# Predictions of a model fitted to DFT for known or invented materials (not calculations)

At the ML-r²SCAN level, BaCu2Si (P63/mmc) shows a real dielectric function ε1(633 nm) of -3.4.

According to ML-r²SCAN, Zr2PtZn intermetallic (I4/mmm, tetragonal) has a real dielectric function ε1(633 nm) of -6.6.

According to ML-r²SCAN, Ti18Nb2InSn6N4 (Pmc21, orthorhombic) has a real dielectric function ε1(633 nm) of 1.0.

According to ML-r²SCAN, Sr3InGaSi2 (P-31c) has a real dielectric function ε1(633 nm) of 9.8.